Predictions of a model fitted to DFT for materials that may not exist (not calculations).

[an ML model of a learned potential] amorphous Si₀.₅₁Mg₀.₃₃Ti₀.₀₉Al₀.₀₇O₁.₆₄: mass per unit volume = 2.6 g/cm³
[ML-r²SCAN] K2Ta15O32 (space group P-1), (100) surface: surface energy = 1.0 J m⁻²
[ML-r2SCAN+rVV10] AgGeKTe₂(001) surface (space group Pnma): ionization potential = 4.0 eV
[ML-r²SCAN] AlIn₃P₄ (space group P4̄3m), neutral Al vacancy (V_Al), Al-rich conditions: E_f = 5.4 eV
[ML-r2SCAN with hybrid band edges] a-Y₀.₆Mg₀.₄O₁.₃ deposited on GaN (remark: a learned potential made the glass; this method failed a lab check): conduction-edge offset (barrier for electrons) = 1.3 eV
[ML-r2SCAN+U] La₂MnO₆ (space group C2/c) (remark: without LO-TO splitting): highest Γ-point phonon frequency = 888 1/cm
[ML-r2SCAN+rVV10] Cmcm YGe(010) on Fm-3m TaN(100) (remark: this method failed a lab check): ideal work of separation = 1.8 J m⁻²
[ML-r²SCAN] Hf₇Li₅MgN₁₂ (space group P6̄m2), (Li_Mg + Mg_Li) defect complex, charge: 0: energy required to interchange two atoms on nearby lattice sites = 0.2 eV
[ML-HSE] Br₈K₆Sr (space group Fm3̄m): estimated band gap = 5.8 eV
[ML-r2SCAN+rVV10] HgRu₂Y₃ (space group P4/mmm): E_form = -0.4 eV per atom
[ML-r²SCAN] BaInZn₅ (space group I4/mmm): E_form = -0.2 eV per atom
[ML-r2SCAN with HSE06 band edges] Ca₂In/c-BN(110) metal-semiconductor junction (remark: this method failed a lab check): electron barrier height = 2.2 eV
[ML-r2SCAN+rVV10] amorphous Te₀.₃₉Ti₀.₃₂Se₀.₂₉ (remark: a learned potential made the glass): modulus of elasticity = 33 GPa
[ML-r2SCAN+U+rVV10] CdCl₂₄Sc₃TlV₄ (space group Cc): E_form = -1.7 eV per atom
[ML-HSE] As₅SeY₆ (space group C2/m): estimated band gap = 0.0 eV
[ML-r2SCAN+rVV10] amorphous Co58P19Na17Al6 oxide (remark: a learned potential made the glass): density (d) = 4.0 g/cm³
[ML-r2SCAN with hybrid band edges] a-Ta₀.₇Si₀.₃O₁.₄₃N₀.₆₁ deposited on Ge (remark: a learned potential made the glass; this method failed a lab check): conduction-edge offset (barrier for electrons) = 1.4 eV
[ML-r²SCAN] NTlZr₃ (space group Pm3̄m), neutral N vacancy (V_N), N-rich conditions: E_f = 3.7 eV
[ML-r2SCAN+rVV10 with HSE06 band edges] WC-type MoP(101̄1)/orthorhombic Ca₃SiO(100) contact (remark: this method failed a lab check): electron barrier height = 0.7 eV
[ML-r2SCAN+rVV10 with HSE06 band edges] hexagonal Zn(0001)/tetragonal LaOBr(001) contact (remark: this method failed a lab check): electron barrier height = 1.4 eV
[ML-r2SCAN with HSE06 band edges] ScZn/CdS(0001̄) metal-semiconductor junction (remark: this method failed a lab check): electron barrier height = 0.2 eV
[ML-r2SCAN+rVV10 with HSE06 band edges] monolayer ZrNCl on 1T-TaS2 (remark: this method failed a lab check): electron barrier height = 0.7 eV
[ML-HSE] MgSTeZn (space group R3m), Te vacancy (V_Te) (remark: further charges may be stable): trap level Et − Ev (−/0) = 1.9 eV
[ML-r2SCAN+rVV10] Ti-terminated TiB₂(0001) (aluminium diboride structure) covered by Co(0001) (remark: this method failed a lab check): ideal work of separation = 5.2 J m⁻²
[ML-r2SCAN+rVV10 with HSE06 band edges] cubic ScF₃(110)/cubic GaN(110): valence band offset of ScF₃ with respect to GaN = -4.1 eV
[ML-r²SCAN] Au₂BaF₁₂Pd₂ (space group Im3̄m): estimated band gap = 0.1 eV
[ML-r2SCAN+rVV10 with HSE06 band edges] cubic Co₂MnSi(110)/orthorhombic FeP₂(010) contact, lattice match 3 (remark: this method failed a lab check): electron barrier height = 0.3 eV
[ML-r²SCAN] HgIn₂NbPd₂Sc (space group P6₃/mmc): electron-phonon resistivity at 300 K = 51 μΩ-cm
[ML-r2SCAN+rVV10 with HSE06 band edges] Mg₂SeTe (space group Cm), S dopant on a Te site (S_Te) (remark: further charges may be stable): trap level Et − Ev (−/0) = 3.3 eV
[ML-r²SCAN] Hf2ZrPtPd2Al3 (space group Amm2): shear modulus of elasticity = 66 GPa
[ML-r²SCAN] MnPt₂Sc (space group Immm): bulk elastic modulus = 154 GPa
[ML-GGA-PBEsol] SbSc(201) surface (space group P2₁3): work function = 4.2 eV